Surrogate-model predictions

Task: estimate the ML-HSE06 result for a missing carbon atom paired with interstitial fluorine in 4H-SiC.
Answer: reaction energy gain for v_C(0) + F_i(-1) → v_C–F_i(-1) 1.97 eV